Task: estimate the ML-r2SCAN meta-GGA result for Y6Sr7SeF30 in R-3.
Answer: second-order elastic constant C12 63 GPa

Task: estimate the ML-r2SCAN meta-GGA result for Be5CaN4 in I-4.
Answer: second-order elastic constant C12 116 GPa